Machine-learning estimates, not calculations

bixbyite Sc2O3, Pd in interstitial configuration with charge +2 by ML-predicted r2SCAN → migration barrier 1.89 eV
alpha-quartz SiO2 (P3221), nearest-neighbour configuration of Fe at an interstitial site and an extra C atom between lattice sites by estimated HSE06 (remark: shallow levels aren't counted) → -1/-2 thermodynamic level below the CBM 0.71 eV
zinc-blende GaAs, Na on Ga's site next to W on Ga's site by ML-estimated HSE06 → stabilization energy of the pair in Na_Ga(-2) + W_Ga(+2) → Na_Ga–W_Ga(0) 1.19 eV
wurtzite AlN, substitutional K on the Al sublattice paired with substitutional La on the Al sublattice by ML-predicted HSE06 → binding energy of the neutral pair 0.62 eV